# ML estimates (not simulated directly)

We ran ML-r2SCAN on a dilute As impurity in bcc tungsten and found that its heat of solution from its element is 1.93 eV.